Estimates for ideal, clean interfaces

| crystal | method | remark | result |
|---|---|---|---|
| RbHoSe₂ (11-20) (R-3m)/CdS (10-10) (P6₃mc) | ML-r2SCAN+rVV10 | - | work of separation (WoS) 0.63 J m⁻² |
| PbS (100) (Fm-3m)/CdS (10-10) (P6₃mc) | ML-r2SCAN+rVV10 | - | work of separation (WoS) 0.48 J m⁻² |
| Ta-terminated tungsten carbide-type TaN (0001) covered by CoAl (110) | ML-r2SCAN+rVV10 | this method has passed no lab check, and failed one on pairs that react | interfacial cleavage energy 5.15 J m⁻² |
| P6422 TaSi2(10-10) on R-3m PdCoO2(0001) | ML-r2SCAN+rVV10 | - | work of separation (WoS) 5.07 J m⁻² |
| NiTe₂ (0001) (P-3m1)/Sb (0001) (R-3m) | ML-r2SCAN+rVV10 | - | work of separation (WoS) 0.37 J m⁻² |
| Re-terminated ReB₂ (0001) covered by Fe (110) | ML-r2SCAN+rVV10 | this method has passed no lab check, and failed one on pairs that react | interfacial cleavage energy 5.41 J m⁻² |
| LuPd (111) (Pm-3m)/ScTe (10-10) (P6₃/mmc) | ML-r2SCAN+rVV10 | - | work of separation (WoS) 1.08 J m⁻² |
| TaN (10-11) (P-6m2)/TiSi₂ (001) (Cmcm) | ML-r2SCAN+rVV10 | - | work of separation (WoS) 3.64 J m⁻² |
| ZnTiO₃ (10−14) covered by Rh (001) | ML-r2SCAN+rVV10 | this method failed a lab check: a work of adhesion's change between two substrates | interfacial cleavage energy 1.57 J m⁻² |
| Ag (110) (Fm-3m)/AgGaSe₂ (101) (I-42d) | ML-r2SCAN+rVV10 | this method failed a lab check: work of separation | work of separation (WoS) 1.22 J m⁻² |
| V₂AlC (0001) (P6₃/mmc)/Zn (0001) (P6₃/mmc) | ML-r2SCAN+rVV10 | - | work of separation (WoS) 3.27 J m⁻² |
| ThO₂ (111) (Fm-3m)/Hf₂N₂S (01-11) (P-3m1) | ML-r2SCAN+rVV10 | - | work of separation (WoS) 1.15 J m⁻² |
| F-43m ZnS(110) on Fm-3m NaI(100) | ML-r2SCAN+rVV10 | - | work of separation (WoS) 0.21 J m⁻² |
| HfH₂ (112) (I4/mmm)/Mg (10-11) (P6₃/mmc) | ML-r2SCAN+rVV10 | - | work of separation (WoS) 1.74 J m⁻² |
| PtSi (210) covered by Cu (001) | ML-r2SCAN+rVV10 | this method has passed no lab check, and failed one on pairs that react | interfacial cleavage energy 2.65 J m⁻² |
| Mo₃Te₄ (10-11) (R-3)/PbF₂ (110) (Fm-3m) | ML-r2SCAN+rVV10 | this method failed a lab check: work of separation | work of separation (WoS) 0.31 J m⁻² |
| BaNb₄O₆ (001) (P4/mmm)/YGa₂ (10-11) (P6/mmm) | ML-r2SCAN+rVV10 | - | work of separation (WoS) 1.5 J m⁻² |
| ZnV₂O₆ (10-1) (C2/m)/TaBO₄ (110) (I4₁/amd) | ML-r2SCAN+rVV10 | - | work of separation (WoS) 0.7 J m⁻² |
| CuAl (001) (C2/m)/CoGe (100) (C2/m) | ML-r2SCAN+rVV10 | - | work of separation (WoS) 2.64 J m⁻² |
| PbSe (100) (Fm-3m)/Mg₂Ge (110) (Fm-3m) | ML-r2SCAN+rVV10 | - | work of separation (WoS) 1.15 J m⁻² |
| Ta-terminated Ta₂N (0001) covered by Ba (110) | ML-r2SCAN+rVV10 | this method has passed no lab check, and failed one on pairs that react | interfacial cleavage energy 2.08 J m⁻² |
| Sr₂Nb₅O₉ (001) (P4/mmm)/SiSe₂ (110) (Ibam) | ML-r2SCAN+rVV10 | this method failed a lab check: work of separation | work of separation (WoS) 0.75 J m⁻² |
| 4H SiC (0001)A/HfO₂ (101) (P4₂/nmc) | ML-r2SCAN+rVV10 | - | work of separation (WoS) 2.35 J m⁻² |
| TiIr₃ (100) (Pm-3m)/InAs (100) (F-43m) | ML-r2SCAN+rVV10 | this method failed a lab check: work of separation | work of separation (WoS) 3.26 J m⁻² |
| CuAu₃ (111) (Pm-3m)/Co (111) (Fm-3m) | ML-r2SCAN+rVV10 | - | work of separation (WoS) 3.15 J m⁻² |
| CuZn(110) on SiO2(111) (α-cristobalite structure) | ML-r2SCAN+rVV10 | this method failed a lab check: a work of adhesion's change between two substrates | interfacial cleavage energy 0.58 J m⁻² |
| P4/mmm MnPd(001) on C2/m As2Te3(100) | ML-r2SCAN+rVV10 | this method failed a lab check: work of separation | work of separation (WoS) 2.57 J m⁻² |
| Pm-3n Mo3Si(100) on Fm-3m Ar(100) | ML-r2SCAN+rVV10 | this method failed a lab check: work of separation | work of separation (WoS) 0.2 J m⁻² |
| Na₂Se (111) (Fm-3m)/Li₂CeP₂ (0001) (P-3m1) | ML-r2SCAN+rVV10 | - | work of separation (WoS) 0.42 J m⁻² |
| PdCu₃ (111) (Pm-3m)/SrO (100) (Fm-3m) | ML-r2SCAN+rVV10 | this method failed a lab check: work of separation | work of separation (WoS) 0.89 J m⁻² |
| Cr₃C (010) (Pnma)/YAlO₃ (110) (Pnma) | ML-r2SCAN+rVV10 | this method failed a lab check: work of separation | work of separation (WoS) 2.5 J m⁻² |
| Lu (10-10) (P6₃/mmc)/ZrTe₃ (001) (P2₁/m) | ML-r2SCAN+rVV10 | - | work of separation (WoS) 2.2 J m⁻² |